Estimates, from a fitted model

# ML-estimated fundamental band gap [eV]; ML-estimated Debye characteristic temperature [K]; ML-estimated compression modulus [GPa]
MgF0.5Br1.5 6.67, 241, 28.1
BiBr0.1Cl0.9O 3.20, 197, 53
AlGdBa2Se5 (#36) 2.57, 213, 43.5
Si0.96Ge0.04O2 8.28, 571, 42.9
Hg9K6Ge7SeS24 2.58, 179, 25.6
Al4Cd12Ge17B4O58 4.38, 433, 125
Ta0.1P0.9H12C4Br 4.52, 231, 8.1
Cs2Te8Pd 0.79, 130, 18.0
Fe3Ge2TeS8 1.23, 285, 45.2
ZnGdRbTe3 2.04, 153, 21.8
Zr0.68Ta1.32N3.03O0.12 1.72, 471, 262
SnMg2Te4 0.88, 183, 27.3
MgNdB5O10 7.18, 691, 153
Cs2SnBr5.54I0.46 (#225) 2.47, 116, 11.6
B2BaO5Sr 5.45, 330, 66
Ga2Eu3Se6 1.91, 201, 41.3
Hg4Sb2Cl3 1.55, 128, 29.9
P3As2O9 5.27, 319, 25.0
KLu7Se11 1.92, 198, 52
Ag1.99S0.94Se0.06 1.09, 146, 59
AgBaSbSe3 1.57, 177, 32.3
Mg2SnSe4 1.77, 243, 42.9
Ba1.98Sr0.02NiWO6 3.22, 408, 147
HfSeO 2.48, 312, 129